Fr3Cs4K3Rb2V6O21 (C2/m)
functional: ML-DFT (r2SCAN)
electron effective mass m*: 7 m_0